Formula, Symmetry, Functional, θD [K]
ScTi2, "I4/mmm, No. 139", ML-DFT (r2SCAN), 370